Approximate values: calculated results with some random noise added.

The approximate r²SCAN result for the energy barrier for three-dimensional migration of diffusion of In-site Al via In vacancies in indium phosphide (No. 216, zinc-blende, charge state -3) is 2.1 eV.
If approximate HSE06 with spin–orbit coupling is used for the In$_{0.25}$Al$_{0.625}$Ga$_{0.125}$Sb/aluminum antimonide heterojunction, coherently strained to (110)-oriented In$_{0.125}$Ga$_{0.875}$Sb, the resulting electron barrier from the first layer into the second layer is 0.26 eV.
Our approximate HSE estimate of the energy difference, bulk interstitial in Si$_{0.75}$Ge$_{0.25}$ minus principal interface site for Cl as an interstitial at the interface of Si0.75Ge0.25 on Si(110) (1.19×10¹⁴ per cm²) (remark: the alloy is an ordered stand-in) is 0.04 eV.
Our approximate HSE estimate of the (+/-) transition level below the conduction band for Si$_{Zr}$-Ta$_{Zr}$ in monoclinic zirconia (No. 14) is 0.72 eV.
According to approximate r²SCAN, the grain boundary segregation energy for the lowest-energy site for Ba solute in Ir at 750 K equals -3.57 eV.
As for the Hg$_{x}$Cd$_{1-x}$S (x = 0.3125)/indium phosphide heterojunction, coherently strained to (110)-oriented InP (remark: this method failed a lab check: barrier for electrons), the electron barrier from the first layer into the second layer with approximate HSE06 with spin–orbit coupling comes out at about 0.6 eV.
The hole barrier from the film into the substrate that approximate r2SCAN+rVV10 with HSE06 band edges assigns to an orthorhombic GeAsSe (001)/cubic indium oxide (100) junction is about 0.80 eV.
Within approximate PBE0, the (2+/+) double donor level above the valence band for Al$_{Zr}$-Si$_{Zr}$ in monoclinic zirconia (No. 14) (remark: the host may rearrange around Al_Zr–Si_Zr(+1); the host may rearrange around Al_Zr–Si_Zr(+2)) comes to 0.82 eV.
System: an orthorhombic red lead (100)/α-Ge$_{3}$N$_{4}$ (10$\bar{1}$0) junction; functional: approximate r2SCAN+rVV10 with HSE06 band edges; hole barrier from the film into the substrate: -0.97 eV.
System: F$_{O}$-Si$_{Hf}$ in hafnium oxide (No. 29); functional: approximate HSE; binding energy E$_{b}$ for neutral defects (positive = bound): 1.5 eV.
For a system consisting of Al on Ga's site next to Sn on Ga's site in InGaZnO4 (P2/m, an ordered alloy), the approximate HSE binding energy E$_{b}$ for neutral defects (positive = bound) is about 0.59 eV.
Approximate HSE puts the dopant segregation energy (interface minus Ge bulk) for Te in place of Ge or Si at the interface of Ge on Si0.25Ge0.75(001) (1.59×10¹⁴ per cm²) (remark: the alloy is an ordered stand-in) at -0.05 eV.
